Machine-learning estimates, not calculations

Compound; Symmetry; Case; Functional; Remark; Result
rutile GeO2; -; F on the O site next to Zr in place of one Ge atom; ML-predicted HSE06; -; binding energy (Fermi level at the valence band's top) 0.17 eV
HfZrO4; Pc; La_Zr-P_Hf complex, an ordered alloy; estimated HSE06; -; energy gain upon La_Zr(-1) + P_Hf(+1) → La_Zr–P_Hf(0) 0.78 eV
Si; Fd-3m; Sn_Si with a neighbouring V_Si [-2], diamond-cubic; estimated r2SCAN; -; migration barrier 1.54 eV
bulk 2H-WS2; -; interstitial Sb carrying total charge +3; ML-estimated r2SCAN; -; kinetic barrier to long-range diffusion 1.5 eV
beta-Ga2O3; -; nearest-neighbor pair of N at an O site and substitutional Al on the Ga sublattice; estimated HSE06; shallow levels aren't counted; energy of the 0/-1 transition above the valence band top 2.51 eV
diamond; -; complex of a Ga_C substitution and a Co_i interstitial; ML-HSE06; shallow levels aren't counted; transition level above valence band (+1/0) 0.36 eV
bulk 2H-MoS2; -; Re_Mo substitution paired with a Ta atom occupying a Mo site; surrogate HSE06; -; binding energy (positive if they attract) (Re_Mo(0) + Ta_Mo(-1) → Re_Mo–Ta_Mo(-1)) -0.06 eV
wurtzite GaN; -; complex of a Sc_Ga substitution and a nickel interstitial; ML-HSE06; -; energy gain upon Sc_Ga(0) + Ni_i(+1) → Sc_Ga–Ni_i(+1) 0.25 eV
4H-SiC; P63mc; Cl on C's site next to O on C's site; surrogate HSE06; -; complex binding energy for total charge +1 1.3 eV
CaF2; Fm-3m; interstitial Si with charge 0, fluorite-type; estimated r2SCAN; -; hopping barrier for long-range diffusion 0.85 eV
wurtzite ZnO; P63mc; Sr occupying one Zn site directly beside the B_Zn substitutional defect; ML-estimated HSE06; -; pair binding energy (B_Zn(+1) + Sr_Zn(0) → B_Zn–Sr_Zn(+1)) 0.42 eV
zinc-blende GaAs; F-43m; interstitial Fe atom and the Lu-on-Ga substitution on neighbouring sites; surrogate HSE06; shallow levels aren't counted; +1/0 thermodynamic level below the CBM 0.59 eV
diamond-cubic Ge; -; Zn-on-Ge substitution directly beside an extra Mn atom between lattice sites; ML-predicted HSE06; -; Fermi-level-dependent binding energy at the conduction band's bottom 0.82 eV
baddeleyite-type HfO2; -; Zr on Hf's site next to interstitial Ni; estimated HSE06; shallow levels aren't counted; distance of the +3/+2 level below the conduction band 4.67 eV
monoclinic ZrO2; P21/c; P on Zr's site next to interstitial Cu; ML-estimated HSE06; shallow levels aren't counted; +2/0 level, VBM-referenced 3.72 eV
ZnSe; F-43m; Nb_Zn–V_Zn pair in charge state +1, zinc-blende; ML-predicted r2SCAN; -; migration energy 1.76 eV